Within ML-HSE06 + SOC, the Al$_x$Ga$_{1-x}$N (x = 0.125)/In$_x$Al$_{1-x}$N (x = 0.1875) heterojunction on Mg$_{0.0625}$Zn$_{0.9375}$O(0001) (remark: this method failed a lab check) is found to have a valence band discontinuity ΔE$_v$ (positive if higher in Al$_{0.125}$Ga$_{0.875}$N) of 0.25 eV.
Within ML-r²SCAN, Nb$_6$Pd$_7$ in #71 is found to have a bulk modulus K of 205 GPa.